Learned estimates of DFT results:

With ML-DFT (r2SCAN), we obtain for Ga3 Ge2 Ta15 Th4 [R3m] a real part of the relative permittivity at 633 nm of 1.6.